Machine-learning estimates, not calculations

1. orthorhombic SrCO3(100) with a rhombohedral ZnPdF6(0001) overlayer: ML-estimated r2SCAN+rVV10 work of separation 0.85 J/m²
2. cubic NbFeSb(110) with a rhombohedral RbHoS2(10-14) overlayer: ML-estimated r2SCAN+rVV10 work of separation 1.12 J/m²
3. trigonal Sb2Te(0001) with a cubic LuRh2(110) overlayer: ML-estimated r2SCAN+rVV10 work of separation 2.45 J/m²
4. Pm-3m BaSnO3(100) on R-3c CaCO3(10-14): ML-estimated r2SCAN+rVV10 work of separation 0.93 J/m²
5. rhombohedral SrCN2(01-12) with a rhombohedral MoB2(01-12) overlayer: ML-estimated r2SCAN+rVV10 (remark: this method failed a lab check: work of separation) work of separation 1.17 J/m²
6. SnSe(100) [Pnma] with a cubic V3Ge(110) overlayer: ML-estimated r2SCAN+rVV10 (remark: this method failed a lab check: work of separation) work of separation 2.48 J/m²
7. cubic MgSe2(110) with a cubic Na3OCl(110) overlayer: ML-estimated r2SCAN+rVV10 work of separation 0.95 J/m²
8. trigonal Pr2O2S(0001) with a cubic BaNbO3(100) overlayer: ML-estimated r2SCAN+rVV10 (remark: this method failed a lab check: work of separation) work of separation 1.36 J/m²
9. tetragonal BaWO4(101) with a hexagonal Nb3Te4(10-10) overlayer: ML-estimated r2SCAN+rVV10 (remark: this method failed a lab check: work of separation) work of separation 0.91 J/m²
10. cubic ZrOS(110) with a hexagonal Hf5Si3(10-10) overlayer: ML-estimated r2SCAN+rVV10 (remark: this method failed a lab check: work of separation) work of separation 2.61 J/m²
11. Pm-3m Ti3AlC(100) on I41md NbP(001): ML-estimated r2SCAN+rVV10 work of separation 4.03 J/m²
12. Fm-3m ErSb(100) on R-3m BaTiF6(11-20): ML-estimated r2SCAN+rVV10 (remark: this method failed a lab check: work of separation) work of separation 0.57 J/m²
13. orthorhombic Co2Si(100) with an orthorhombic AuSn4(001) overlayer: ML-estimated r2SCAN+rVV10 work of separation 3.08 J/m²
14. I41/a CaWO4(112) on P63/m Sr3GaN3(0001): ML-estimated r2SCAN+rVV10 work of separation 0.85 J/m²
15. orthorhombic FeSi2(010) with a hexagonal Mg(10-10) overlayer: ML-estimated r2SCAN+rVV10 (remark: this method failed a lab check: work of separation) work of separation 1.95 J/m²
16. tetragonal TaRu(101) with a cubic Ir(110) overlayer: ML-estimated r2SCAN+rVV10 work of separation 5.92 J/m²